Estimated by a model fitted to DFT

## P6/mmm MgB2(10-10) on Fm-3m HfN(100)
surrogate r²SCAN+rVV10 results
ideal work of separation (W_sep): 3.39 J/m²

## P-3m1 Sc2C(10-10) on Fm-3m ThN(100)
surrogate r²SCAN+rVV10 results
ideal work of separation (W_sep): 1.67 J/m²